Properties predicted by machine learning (not calculations)

[ML-r2SCAN+rVV10 shifted to the HSE06 gap] P4Se10 in P-1: birefringence at a wavelength of 589 nm = 0.51
[ML-r2SCAN+rVV10 shifted to the HSE06 gap] Ca2Si3S8 in R-3m: birefringence at a wavelength of 589 nm = 0.077
[ML-r2SCAN shifted to the HSE06 gap] Cs3YV2O8 in P-3m1: birefringence at a wavelength of 589 nm = 0.044
[ML-r2SCAN+rVV10 shifted to the HSE06 gap] K2MgGeO4 in I-4: birefringence at a wavelength of 589 nm = 0.0096
[ML-r2SCAN+rVV10 shifted to the HSE06 gap] BaPtS2 in Cmcm: birefringence at a wavelength of 589 nm = 0.66
[ML-r2SCAN+rVV10 shifted to the HSE06 gap] InBP2O6 in P21/c: birefringence at a wavelength of 589 nm = 0.061
[ML-r2SCAN+U shifted to the HSE06 gap] K3UNb2O9 in P-3m1: birefringence at a wavelength of 589 nm = 0.0062
[ML-r2SCAN+rVV10 shifted to the HSE06 gap] CsSc2Cl7 in P21/m: birefringence at a wavelength of 589 nm = 0.049
[ML-r2SCAN shifted to the HSE06 gap] BaY2Si2O7F2 in P-1: birefringence at a wavelength of 589 nm = 0.027
[ML-r2SCAN+rVV10 shifted to the HSE06 gap] BiBr3 in R-3: birefringence at a wavelength of 589 nm = 0.056
[ML-r2SCAN shifted to the HSE06 gap] Sr4CuO5 in I-4: birefringence at a wavelength of 589 nm = 0.167
[ML-r2SCAN+rVV10 shifted to the HSE06 gap] C17H14ClNbO in P42mc: birefringence at a wavelength of 589 nm = 0.147
[ML-r2SCAN+U shifted to the HSE06 gap] BeNiAs2O7 in P1: birefringence at a wavelength of 589 nm = 0.048
[ML-r2SCAN+rVV10 shifted to the HSE06 gap] Hf6H15NSe8 in P21: birefringence at a wavelength of 589 nm = 0.34
[ML-r2SCAN+U shifted to the HSE06 gap] Y2V2Si3O12 in I-42d: birefringence at a wavelength of 589 nm = 0.034
[ML-r2SCAN shifted to the HSE06 gap] LiPdF5 in C2/c: birefringence at a wavelength of 589 nm = 0.241
[ML-r2SCAN+rVV10 shifted to the HSE06 gap] K4Rb2BiCl9 in Cm: birefringence at a wavelength of 589 nm = 0.0101
[ML-r2SCAN+rVV10 shifted to the HSE06 gap] CsCa2Br5 in Immm: birefringence at a wavelength of 589 nm = 0.027
[ML-r2SCAN+U shifted to the HSE06 gap] PbCoNi3O8 in C2/m: birefringence at a wavelength of 589 nm = 0.57
[ML-r2SCAN shifted to the HSE06 gap] YScGeS5 in C2/c: birefringence at a wavelength of 589 nm = 0.117
[ML-r2SCAN+rVV10 shifted to the HSE06 gap] Ge3H12BN in P21/c: birefringence at a wavelength of 589 nm = 0.027
[ML-r2SCAN+U shifted to the HSE06 gap] Rb4FeCrO8 in Cm: birefringence at a wavelength of 589 nm = 0.043
[an ML model of an independent-particle absorption spectrum (r2SCAN+rVV10, shifted to HSE06's gap)] K2LiIrBr6 in P-3m1: birefringence at a wavelength of 589 nm = 0.0226
[ML-r2SCAN shifted to the HSE06 gap] LiRaYS3 in Cmcm: birefringence at a wavelength of 589 nm = 0.058
[ML-r2SCAN shifted to the HSE06 gap] Rb4LiBr7 in C2/m: birefringence at a wavelength of 589 nm = 0.77
[ML-r2SCAN+rVV10 shifted to the HSE06 gap] KZrS4 in P4/nbm: birefringence at a wavelength of 589 nm = 0.62
[ML-r2SCAN+rVV10 shifted to the HSE06 gap] CaAg2GeSe2S2 in C2: birefringence at a wavelength of 589 nm = 0.26
[ML-r2SCAN+U shifted to the HSE06 gap] CeMn2Ti4O12 in P4/nbm: birefringence at a wavelength of 589 nm = 0.074
[ML-r2SCAN+U shifted to the HSE06 gap] Li2Fe3O5 in Cmcm: birefringence at a wavelength of 589 nm = 0.35
[ML-r2SCAN shifted to the HSE06 gap] Gd4Si3S12 in P21/c: birefringence at a wavelength of 589 nm = 0.035
[ML-r2SCAN shifted to the HSE06 gap] Rb3Na8Pa3H4O15 in Amm2: birefringence at a wavelength of 589 nm = 0.040
[ML-r2SCAN+rVV10 shifted to the HSE06 gap] Cs6UO6 in R-3: birefringence at a wavelength of 589 nm = 0.0180